Estimates for ideal, clean interfaces

hexagonal LiPd (10-10)/tetragonal Mn2Au (103) interface by estimated r2SCAN+rVV10 => interfacial work of separation 3.18 J m⁻²
cubic PbS (100)/cubic TiCoSb (110) interface by estimated r2SCAN+rVV10 => interfacial work of separation 1.47 J m⁻²
tetragonal Mo5Si3 (100)/cubic BaSe (100) interface by estimated r2SCAN+rVV10 (remark: this method failed a lab check: work of separation) => interfacial work of separation 1.15 J m⁻²
cubic YPd3 (100)/hexagonal WC (10-11) interface by estimated r2SCAN+rVV10 => interfacial work of separation 3.76 J m⁻²
AlB2-type YbSi2 (11-21)/CsCl-type ThTe (111) interface by estimated r2SCAN+rVV10 => interfacial work of separation 2.41 J m⁻²
hexagonal Be (10-11)/monoclinic HfTe3 (001) interface by estimated r2SCAN+rVV10 => interfacial work of separation 0.76 J m⁻²
cubic Co2MnSi (110)/cubic CdTe (110) interface by estimated r2SCAN+rVV10 (remark: this method failed a lab check: work of separation) => interfacial work of separation 1.3 J m⁻²
Im-3m Cr(100) on Fm-3m Ni(100) by estimated r2SCAN+rVV10 => interfacial work of separation 4.09 J m⁻²